Estimates, from a fitted model

Columns: ML-estimated lattice constant [Å]; ML-estimated shear modulus [GPa]; ML-estimated volume modulus [GPa]; ML-estimated thermal conductivity [W/(m K)]
Li₈AsMg₂ (R3̄m, no. 166) 6.49, 13, 22.5, 29
Ta₃AuO (Pm3̄m, no. 221) 4.236, 90, 246, 14
Ba₄ZrP₄ (P4̄3n, no. 218) 10.03, 21, 39.7, 1.1
YbCo₄Ga (P6/mmm, no. 191) 5.387, 52, 135, 16
Fe₁₃Pt₁₁Rh₂₆ (Fm3̄m, no. 225) 4.011, 90, 234, 44
Cd₃Si₂H₄O₉ (P31m, no. 157) 7.52, 29, 71, 3.4
Re₀.₉₂W₀.₀₈B₂ (P6₃/mmc, no. 194) 2.924, 270, 363, 68
P63/mmc Na2Sr3C3I2O9 6.86, 20, 42.0, 1.4